ML estimates for materials that may not exist:

With ML-r2SCAN+U, with HSE06's ε∞, we obtain for monoclinic strontium hexahydroxocuprate(II) (Sr₂Cu(OH)₆) (space group No. 14) a static dielectric constant ε_0 of 10.8. With ML-r2SCAN, we obtain for the orthorhombic Pd₃Cu₅(103) surface (space group No. 74) an E_surf of 1.63 J/m². Calculations on the cubic ZrOS(110)/tetragonal CuInSe₂(110) interface with ML-r2SCAN+rVV10 (remark: this method failed a lab check) yield a work of separation of 0.98 J/m². Calculations on cubic Rb₂Se(110) contacted by cubic Mo₃Si(100) with ML-r2SCAN+rVV10 with HSE06 band edges (remark: this method failed a lab check) yield a Schottky barrier Φ_n of 0.32 eV. With ML-r2SCAN, we obtain for non-crystalline (SiO₂)₀.₈₁(GeO₂)₀.₁₉ (remark: a learned potential made the glass) an ε_s of 4.09. With ML-r2SCAN+rVV10, we obtain for AsSe (space group Im-3) a formation energy per atom of -0.03 eV atom⁻¹. With ML-r2SCAN+rVV10, we obtain for monoclinic Ni₅Te₇ (space group No. 12) a formation energy per atom of -0.17 eV atom⁻¹. Calculations on non-crystalline (SiO₂)₀.₇₄₂(MgO)₀.₂₂₇(Y₂O₃)₀.₀₃₁ with ML-r2SCAN (remark: a learned potential made the glass) yield an estimated band gap E_g including band-tail states of 4.55 eV. With ML-HSE06 on a learned potential's paths, we obtain for vacancy-mediated copper self-diffusion in orthorhombic copper(II) metasilicate (CuSiO₃) (space group No. 51) (ion charge: 2, path: the easiest) a migration barrier of 1.41 eV. With ML-HSE06+SOC, we obtain for In0.625Al0.25Ga0.125P/Al0.125Ga0.875P on AlAs0.625P0.375(110) (remark: this method failed a lab check) a VBO (In₀.₆₂₅Al₀.₂₅Ga₀.₁₂₅P relative to Al₀.₁₂₅Ga₀.₈₇₅P) of 0.00 eV. With ML-r2SCAN+rVV10, we obtain for CsRbAlInTe4 (space group Fdd2) a rigidity modulus of 7.4 GPa. Calculations on orthorhombic Cs₂TiO₂S (space group No. 63) with ML-r2SCAN+U yield an average electron effective mass of 1.42 m0. With ML-r2SCAN and HSE06, we obtain for triclinic Sr₁₄Nb₆O₂₉ (space group No. 1) an electronic dielectric constant of 3.61. With ML-r2SCAN, we obtain for the (130) surface of ZnTi2AlRh (space group Cmcm) a work function of 4.23 eV. Calculations on In₂AsP(110) covered by Y₅Ge₃ with ML-r2SCAN yield an interfacial energy of -1.14 J/m². Calculations on orthorhombic magnesium silicon arsenide (MgSiAs₂) (space group No. 24) (carriers: holes) with ML-HSE06 with spin-orbit coupling where it matters, averaged at 300 K, over all directions yield a direction-averaged hole mass from HSE06 of 0.44 m0.